Output of a DFT surrogate for known or invented materials (not simulated directly):

crystal & space group & case & method & site-exchange energy for two neighboring atoms [eV] \\
\hline
Ca7ZrSb24 & C2/m & Ca and Sb on each other's sites, charge: 0 & ML-r²SCAN+rVV10 & 0.8 \\
Cu$_3$Ge (copper germanide) & P6$_3$cm & interchange of one Cu atom and one Ge atom, charge: 0 & ML-r²SCAN & 0.7 \\
K$_4$NdDy$_3$Te$_8$ & R$\bar{3}$m & interchange of one Dy atom and one Nd atom, charge: 0 & ML-r²SCAN+rVV10 & -0.1 \\
FeF2 & P42/mnm & F and Fe on each other's sites, charge: 0 & ML-r²SCAN & 2.7 \\
La$_3$Y$_2$Al$_5$Ni$_6$Au$_9$ & P3m1 & interchange of one Au atom and one Al atom, charge: 0 & ML-r²SCAN & 0.4 \\
Ta$_2$OSe$_2$ & P$\bar{3}$m1 & interchange of one O atom and one Se atom, charge: 0 & ML-r²SCAN+rVV10 & 2.5 \\
MnGe2Se4 & Cc & Ge and Se on each other's sites, charge: 0 & ML-r²SCAN & 2.2 \\
CeVO$_4$Cl & C2/m & interchange of one V atom and one Cl atom, charge: 0 & ML-r²SCAN+U & 4.6 \\
Sc$_6$Si$_2$Pd & P$\bar{3}$m1 & interchange of one Si atom and one Pd atom, charge: 0 & ML-r²SCAN & 0.4 \\
ZnAlCrS$_4$ & Imma & interchange of one Al atom and one Zn atom, charge: 0 & ML-r²SCAN+rVV10 & 0.5 \\
Mg$_3$MnS$_4$ & P$\bar{4}$3m & interchange of one Mg atom and one Mn atom, charge: 0 & ML-r²SCAN & 0.0 \\
MgPt$_5$P & P4/mmm & interchange of one Mg atom and one Pt atom, charge: 0 & ML-r²SCAN & 2.3 \\
CaMgAu$_3$ & I4mm & interchange of one Au atom and one Mg atom, charge: 0 & ML-r²SCAN & 0.7 \\
LaYS3 & Ibca & La and Y on each other's sites, charge: 0 & ML-r²SCAN & 0.1 \\
Ga$_4$TiO$_8$ & C2/m & interchange of one Ti atom and one Ga atom, charge: 0 & ML-r²SCAN & 0.4 \\
Ca$_5$La$_2$O$_8$ & Immm & interchange of one O atom and one La atom, charge: 0 & ML-r²SCAN & 7.7 \\
CoGa3 & P42/mnm & Co and Ga on each other's sites, charge: 0 & ML-r²SCAN & 2.0 \\
NiAg$_5$ & I4/mcm & interchange of one Ag atom and one Ni atom, charge: 0 & ML-r²SCAN & -0.1 \\
Li$_4$NiPdO$_6$ & C2 & interchange of one Li atom and one Pd atom, charge: 0 & ML-r²SCAN & 1.5 \\
Cr$_5$Si$_3$ & P4/mmm & interchange of one Cr atom and one Si atom, charge: 0 & ML-r²SCAN & 1.6 \\
Tc$_4$GaAl & Cmmm & interchange of one Al atom and one Ga atom, charge: 0 & ML-r²SCAN & 0.0 \\
NaCo2Cu2Pb & P63/mmc & Co and Pb on each other's sites, charge: 0 & ML-r²SCAN & 1.1 \\
Tl$_2$PbZrSe$_4$ & I$\bar{4}$2m & interchange of one Zr atom and one Pb atom, charge: 0 & ML-r²SCAN & 1.5 \\
YLa$_5$N$_6$ & C2/m & interchange of one La atom and one Y atom, charge: 0 & ML-r²SCAN & -0.1 \\
SrMnF4 & I41/a & Sr and Mn on each other's sites, charge: 0 & ML-r²SCAN & 0.6 \\
BaSi4Ge12 & Pmn21 & Ge and Si on each other's sites, charge: 0 & ML-r²SCAN & -0.1 \\
BaPd2Si2 & P21/c & Pd and Si on each other's sites, charge: 0 & ML-r²SCAN & 1.7 \\
NaSm3SiS7 & P63 & Si and Sm on each other's sites, charge: 0 & ML-r²SCAN+rVV10 & 3.6 \\
ZnCdGe2Se3S & P2/m & Cd and Zn on each other's sites, charge: 0 & ML-r²SCAN & -0.1 \\
Ca$_3$Cd$_5$C$_3$O$_{14}$ & P4/m & interchange of one Cd atom and one C atom, charge: 0 & ML-r²SCAN & 3.9 \\
Bi$_2$GeO$_5$ & Cmcm & interchange of one Bi atom and one Ge atom, charge: 0 & ML-r²SCAN & 1.5 \\
AgGeS2 & Pmn21 & S and Ag on each other's sites, charge: 0 & ML-r²SCAN+rVV10 & 1.7 \\